Estimates, from a fitted model

# ML-estimated elastic constant C11 [GPa]; ML-estimated Debye temperature Θ_D [K]; ML-estimated total thermal conductivity [W/m·K]; ML-estimated maximum zone-centre phonon frequency [cm⁻¹]; ML-estimated formation enthalpy [eV/at.]
Pb0.99Ba0.01O1.968, 156 303 10.5 648 -0.96
AlBa3B3O9, 126 359 2.34 1306 -3.18
GdAsP, 137 305 2.24 368 -1.12
PtZnO2, 259 353 47.2 643 -1.09
Li4H4P2CO9, 66 477 1.72 2575 -2.02
Cd2Ge (space group Fm-3m), 90 230 17.6 138 0.01
Mo3Mg7, 132 369 9.2 325 0.09
Ti1.23Ni0.77, 213 379 6.5 322 -0.32
Nd2Hf2Te7, 88 184 0.76 187 -1.28
Zn0.08Fe0.92, 215 414 33.6 309 0.00
Rb4GeSe4, 26.9 144 0.64 273 -1.18
Gd2Ge2Al4NiPt, 171 328 15.3 364 -0.83
CsKSeC2O6, 56 232 1.10 1426 -1.58
CaFI (space group P4/nmm), 66 207 2.31 345 -3.03